We used a machine-learned model to estimate what the named method would give for every value below; these are not calculations or measurements. Some random noise has been added.

Next is Bi occupying one Si site in the interfacial region of Cr3Ge/SiGe(001) (remark: an idealized interface), where estimated r2SCAN puts the segregation energy (dopant energy at the best interface site minus that inside the semiconductor) at -1.12 eV.
The binding energy (cost of moving the two defects far apart, all species neutral) that estimated HSE06 assigns to silicon containing the Al_Si substitutional defect and the Sb_Si substitutional defect as nearest neighbours is about 2.17 eV.
The film-substrate work of separation (including relaxation, with the impurity remaining on the surface where it is more stable) for Sc(0001) on Ta-ended CuAl2-type Ta2B(001) with 4.0 H atoms per square nanometre where the two meet (remark: this method has passed no lab check, and failed one on pairs that react), according to estimated r2SCAN+rVV10, is 2.9 J/m2.
For an interstitial Nb atom next to the Co_i defect in Y2O3, the neutral-state binding energy expected from estimated HSE06 is 1.8 eV.
As for an interstitial Mn atom trapped by a dopant-vacancy complex of composition BV in germanium, the interstitial binding energy (relative to the existing neutral cluster and a distant neutral interstitial, positive if bound) with estimated HSE06 comes out at 4.14 eV.
Modelling SiGe, ordered as zinc blende (the real alloy is random) with a single Ta atom replacing Si sitting right next to an interstitial Fe atom with estimated HSE06, one finds that the neutral-pair binding energy (positive when the pair is more stable than its separate neutral parts) is about 2.62 eV.
For a system consisting of the Sn(100)/C54-type TiSi2(001) boundary decorated with N at a coverage of 0.33 ML (remark: not checked against measurements), the estimated r2SCAN film-substrate work of separation (including relaxation, with the impurity remaining on the surface where it is more stable) is about 0.73 J/m².
Property: interfacial segregation energy (energy at the preferred interface site, taking the semiconductor interior as zero); system: interstitial vanadium at the junction of Er5Si3 and Ge(001) (remark: an idealized interface); estimated r2SCAN value: -1.8 eV.
Estimated relaxed separation work (lower of the values for leaving the impurity on the film or on the substrate) for the Pd(111)-on-HfO2(210) (polar orthorhombic hafnia structure) interface carrying F at 1/3 monolayer coverage (remark: this method failed a lab check: a work of adhesion's change between two substrates) (estimated r2SCAN+rVV10): 1.5 J/m².
The entry for Zr at an interstitial site at the boundary between Si(001) and a film of Hf5Ge3 (Mn5Si3 type) (remark: an idealized interface) records the estimated r2SCAN segregation energy per atom (most stable interface position minus a position inside the semiconductor) as -4.1 eV.
According to estimated r2SCAN+rVV10, the relaxed film-substrate work of separation for a film of In(101) on NaF(001) (rock salt structure) with an amount of S equivalent to 1/2 ML at the interface (remark: this method failed a lab check: a work of adhesion's change between two substrates) equals 0.22 J/m².
If you need the segregation energy (best interface site versus semiconductor bulk, negative values favour pile-up) for Mg substituting for Si at the Si(001) face beneath a layer of Sn (remark: an idealized interface), estimated r2SCAN gives -2.44 eV.
What does estimated r2SCAN give for the interfacial work of separation (both surfaces relaxed, impurity retained by the one that binds it more strongly) of the Au(001)/TiSi(110) (FeB structure) interface with 1.00 ML of Ti (remark: not checked against measurements)? 2.6 J/m2.
Applied to substitutional Mg at the interface between NiAs2 (relaxed from COD 9012572) and Si(001) (remark: an idealized interface), estimated r2SCAN gives the interface segregation energy (referenced to the dopant inside the semiconductor, negative if the best interface site attracts it) as -2.8 eV.
